Formula, Symmetry, System, Functional, Hybrid-DFT (HSE06) adsorption energy for *N [eV]
orthorhombic HfCo2B4, Immm, (112)-oriented surface, an ML model of the study of adsorption in HSE06 (starting from r2SCAN's structures), -0.85